- BaSr3Zr3NpIn4 [I4/mmm, #139]: ML-DFT (r2SCAN) electrical resistivity at 300 K 104 micro-ohm cm
- barium digermanide [R-3m, #166]: ML-DFT (r2SCAN) electrical resistivity at 300 K 62 micro-ohm cm
- palladium monosilicide [Cmcm, #63]: ML-DFT (r2SCAN) electrical resistivity at 300 K 18.0 micro-ohm cm
- Mg2InB2 [P-6m2]: ML-DFT (PBEsol) electrical resistivity at 300 K 8.6 micro-ohm cm
- Mg2TiSiIr2Ru3 [I4/mmm, #139]: ML-PBEsol with spin–orbit coupling electrical resistivity at 300 K 11.9 micro-ohm cm
- Pd5Pt5Cu2 [C2/m]: ML-DFT (r2SCAN) electrical resistivity at 300 K 16.2 micro-ohm cm
- Ni2InAl [P4/mmm, #123]: ML-PBEsol with spin–orbit coupling electrical resistivity at 300 K 7.9 micro-ohm cm
- Nb7Ge [P1, #1]: ML-DFT (r2SCAN) electrical resistivity at 300 K 114 micro-ohm cm
- Sr7Nb5Ge7Mo3Pt7 [P213, #198]: ML-DFT (PBEsol) electrical resistivity at 300 K 156 micro-ohm cm
- ZrY2C [P-4m2, #115]: ML-DFT (r2SCAN) electrical resistivity at 300 K 62 micro-ohm cm
- Li4ZnSi [P-3m1, #164]: ML-DFT (r2SCAN) electrical resistivity at 300 K 22.8 micro-ohm cm
- Zr4Zn2N [Fd-3m]: ML-DFT (r2SCAN) electrical resistivity at 300 K 189 micro-ohm cm